- NbMo₁₄Cr in R-3, rhombohedral: ML-r2SCAN meta-GGA interband ε2 (1.5 eV) 36.9
- RuCo₂Ni₉ in P4/mmm, tetragonal: ML-r2SCAN meta-GGA interband ε2 (1.5 eV) 36.4
- Ca₂NiPdP₂ in Pmc2₁, orthorhombic: ML-r2SCAN meta-GGA interband ε2 (1.5 eV) 13.7
- Sc₂ThMgB in P4/mmm, tetragonal: ML-r2SCAN meta-GGA interband ε2 (1.5 eV) 20.9
- Y₃IrAu₂In₃ in Cmmm, orthorhombic: ML-r2SCAN meta-GGA interband ε2 (1.5 eV) 20.2
- ordered Sc₅As₁.₅P₁.₅ in P-62m, hexagonal: ML-r2SCAN meta-GGA interband ε2 (1.5 eV) 15.7
- Sr₂Au₆Ge₃ in P-62m, hexagonal: ML-r2SCAN meta-GGA interband ε2 (1.5 eV) 21.8
- Hf9Ta16N32 in F222: ML-r2SCAN meta-GGA interband ε2 (1.5 eV) 15.8
- Ti8V3Sb10N4 in C2/m: ML-r2SCAN meta-GGA interband ε2 (1.5 eV) 24.6
- SrMg₂In₄Ge in R-3m, rhombohedral: ML-r2SCAN meta-GGA interband ε2 (1.5 eV) 35.4
- ErB₂C₂ in R-3m, rhombohedral: ML-r2SCAN meta-GGA interband ε2 (1.5 eV) 3.10
- Nb4Ag2Au in P4/n: ML-r2SCAN meta-GGA interband ε2 (1.5 eV) 31.8
- HfTiZn₂In in Amm2, orthorhombic: ML-r2SCAN meta-GGA interband ε2 (1.5 eV) 25.2
- Ca₂PdSi₃ in P6/mmm, hexagonal: ML-r2SCAN meta-GGA interband ε2 (1.5 eV) 8.4
- Th₃Sc₃₃V₂RuN₃₇ in C2/m, monoclinic: ML-r2SCAN meta-GGA interband ε2 (1.5 eV) 5.35
- Y₂RhAuAl₄ in Amm2, orthorhombic: ML-r2SCAN meta-GGA interband ε2 (1.5 eV) 25.6
- Mg₃ZnGa₃ in C2/m, monoclinic: ML-r2SCAN meta-GGA interband ε2 (1.5 eV) 28.0
- NaCl-type praseodymium phosphide: ML-r²SCAN+rVV10 interband ε2 (1.5 eV) 10.2
- CePdGe₃ in I4mm, tetragonal: ML-r2SCAN meta-GGA interband ε2 (1.5 eV) 29.9
- MgNiBiRh₃ in R-3m, rhombohedral: ML-r2SCAN meta-GGA interband ε2 (1.5 eV) 35.1
- Ba₃Ti₁₄Ag₃Sn₂Se₁₆S₁₂ in R3m, rhombohedral: ML-r²SCAN+rVV10 interband ε2 (1.5 eV) 6.7
- SrPd₅Ag₇ in Imm2, orthorhombic: ML-r2SCAN meta-GGA interband ε2 (1.5 eV) 17.0
- K₂GaPd₃S₂ in P-6m2, hexagonal: ML-r2SCAN meta-GGA interband ε2 (1.5 eV) 5.80
- In₅Pt₄Cu in P4/mmm, tetragonal: ML-r2SCAN meta-GGA interband ε2 (1.5 eV) 14.4
- BaSrAg₂Au₂ in P-3m1, trigonal: ML-r2SCAN meta-GGA interband ε2 (1.5 eV) 14.1
- Ba₂Cu₃ZnP₄ in P-4m2, tetragonal: ML-r2SCAN meta-GGA interband ε2 (1.5 eV) 4.10
- Cr₁₆Sb₉As₄P₃ in Pmm2, orthorhombic: ML-r2SCAN meta-GGA interband ε2 (1.5 eV) 20.3
- Rh₃Bi₄ in C2/m, monoclinic: ML-r2SCAN meta-GGA interband ε2 (1.5 eV) 25.4
- Mg8RuIr2 in Immm: ML-r2SCAN meta-GGA interband ε2 (1.5 eV) 24.6
- MgNi4As in F-43m: ML-r2SCAN meta-GGA interband ε2 (1.5 eV) 30.0
- TiGeSe₂ in R-3m, rhombohedral: ML-r2SCAN meta-GGA interband ε2 (1.5 eV) 16.5
- Ca₃Ag₂In in Cmmm, orthorhombic: ML-r2SCAN meta-GGA interband ε2 (1.5 eV) 7.6